These calculated values have been blurred a little, so none is exact

LiTaO₃ (lithium tantalate) in R3c, interstitial Ge diffusion, rhombohedral, 4+ charge state by approximate r²SCAN → energy barrier for three-dimensional migration 2.84 eV
La2O3 in P-3m1, C migration by the interstitial mechanism, hexagonal, charge -2 by approximate r²SCAN → migration energy in the (0 0 1) plane 1.44 eV
HfO₂ (hafnium oxide) in Pca2₁, interstitial S diffusion, polar orthorhombic, 2- charge state by approximate r²SCAN → Em along [0 0 1] 1.44 eV
Rh (rhodium) in Fm3̄m, interstitial B diffusion, fcc by approximate r²SCAN → energy barrier for three-dimensional migration 2.41 eV
Ga2O3 in C2/m, S migration by the vacancy mechanism, β-phase, on O's site, paired with a vacancy of O, charge 0 by approximate HSE06 → Em along [0 1 0] 3.81 eV
Si₂N₂O (disilicon dinitride oxide) in Cmc2₁, interstitial S diffusion, orthorhombic, neutral charge state by approximate r²SCAN → Em along [0 0 1] 0.57 eV
ordered In₀.₅Ga₀.₅As in P4̄m2, interstitial Al diffusion, ordered zinc-blende, 3+ charge state by approximate r²SCAN → migration energy in the (0 0 1) plane 0.93 eV
Al2O3 in R-3c, Ca migration by the vacancy mechanism, corundum, on Al's site, paired with a vacancy of Al, charge -4 by approximate r²SCAN (remark: 2 of the search's elastic bands or relaxations gave no result, which could hide a lower path; The guest and the vacancy have formal charges of one sign, so they may repel, and be kept together only by the definition) → migration energy in the (0 0 1) plane 2.62 eV
Cu₂O (cuprous oxide) in Pn3̄m, interstitial Ni diffusion, cuprite, 1+ charge state, unpaired electrons: 1 by approximate r²SCAN → energy barrier for three-dimensional migration 0.18 eV
ZrSiO₄ (zirconium silicate) in I4₁/amd, interstitial Pd diffusion, zircon-type, neutral charge state by approximate r²SCAN → Em along [0 0 1] 0.13 eV
LaAlO₃ (lanthanum aluminate) in R3̄c, interstitial Sb diffusion, rhombohedral, 3+ charge state by approximate r²SCAN → energy barrier for three-dimensional migration 1.38 eV
AlAs (aluminum arsenide) in F4̄3m, interstitial Ca diffusion, zinc-blende, 2+ charge state by approximate r²SCAN → energy barrier for three-dimensional migration 1.89 eV